formula, symmetry, method, predicted forbidden gap width at the crystal surface [eV]
lithium phosphide (101̄6), P6₃/mmc, ML-r2SCAN+rVV10, 1.1
Al4 O8 Sn1 (711̄), C2/m, ML-r2SCAN, 2.6